Estimates for ideal, clean interfaces

Within ML-predicted r2SCAN+rVV10, Co(0001) in contact with PtSi(011) (remark: this method has passed no lab check, and failed one on pairs that react) is found to have a work of separation of 3.2 J/m². Cu(100) [Fm-3m] deposited on BN(0001) [P63/mmc] was studied in ML-predicted r2SCAN+rVV10 (remark: this method failed a lab check: work of separation), where its work of separation equals 0.4 J/m². Within ML-predicted r2SCAN+rVV10, HoTl(110) [Pm-3m] deposited on CuMnAs(001) [P4/nmm] is found to have a work of separation of 2.7 J/m². Within ML-predicted r2SCAN+rVV10, Ti2AlN(0001) [P63/mmc] deposited on Sr2PdO3(001) [Immm] (remark: this method failed a lab check: work of separation) is found to have a work of separation of 2.6 J/m². Pm-3m YZn(100) on P63/mmc Zn(0001) was studied in ML-predicted r2SCAN+rVV10, where its work of separation equals 2.4 J/m². Within ML-predicted r2SCAN+rVV10, Ag3Sn(001) [Pmmn] deposited on ZrC(100) [Fm-3m] is found to have a work of separation of 1.6 J/m². PdS2(001) [Pbca] deposited on TiO2(112) [I41/amd] was studied in ML-predicted r2SCAN+rVV10, where its work of separation equals 0.5 J/m². Fm-3m KH(100) on I-4m2 KGa3(112) was studied in ML-predicted r2SCAN+rVV10, where its work of separation equals 0.5 J/m². Within ML-predicted r2SCAN+rVV10, NbRu(111) [P4/mmm] deposited on Ga(001) [Cmce] is found to have a work of separation of 3.9 J/m². P-6m2 ZrTe(10-10) on P-4m2 InGaP2(112) [zincblende (110)] was studied in ML-predicted r2SCAN+rVV10 (remark: this method failed a lab check: work of separation), where its work of separation equals 0.4 J/m². Nd(0001) [P63/mmc] deposited on Tm(0001) [P63/mmc] was studied in ML-predicted r2SCAN+rVV10, where its work of separation equals 2.2 J/m². WN(10-12) [P-6m2] deposited on ErNiSb(110) [F-43m] was studied in ML-predicted r2SCAN+rVV10 (remark: this method failed a lab check: work of separation), where its work of separation equals 3.2 J/m².